1. CuAu(101) on La2SiO5(100) (X1 oxyorthosilicate structure): ML-r2SCAN+rVV10 (remark: this method failed a lab check) ideal work of separation 0.89 J/m^2
2. CuPd (110)/tungsten carbide-structured TaN (10−10) interface: ML-r2SCAN+rVV10 (remark: this method failed a lab check) ideal work of separation 2.29 J/m^2
3. NiAl (110)/Pd2Si (0001) interface: ML-r2SCAN+rVV10 (remark: this method failed a lab check) ideal work of separation 2.87 J/m^2
4. Pd (111)/NbB (111) interface: ML-r2SCAN+rVV10 (remark: this method failed a lab check) ideal work of separation 4.52 J/m^2
5. Re (0001)/B-terminated NbB2 (0001) interface: ML-r2SCAN+rVV10 (remark: this method failed a lab check) ideal work of separation 5.01 J/m^2
6. Mg (0001)/ZnWO4 (010) interface: ML-r2SCAN+rVV10 (remark: this method failed a lab check) ideal work of separation 1.01 J/m^2
7. Mo (110)/OsB2 (110) interface: ML-r2SCAN+rVV10 (remark: this method failed a lab check) ideal work of separation 5.01 J/m^2
8. NiAl (110)/NaTaO3 (120) interface: ML-r2SCAN+rVV10 (remark: this method failed a lab check) ideal work of separation 0.80 J/m^2